C2/m CoGe(100) on Pm-3m SrTiO3(110)
functional: ML-r2SCAN+rVV10 with HSE06 band edges
remark: this method failed a lab check
n-type Schottky barrier height: 0.20 eV